ML estimates for known or invented materials

Compound, Method, Remark, Work of separation [J/m²]
"film of hexagonal AgCoO2(0001) on tetragonal CuInS2(101), fit 2", ML-r²SCAN+rVV10, this method failed a lab check, 1.5
"Pnma Ir3Si4(100) on 4H SiC(0001)B, fit 2", ML-r²SCAN+rVV10, this method failed a lab check, 4.2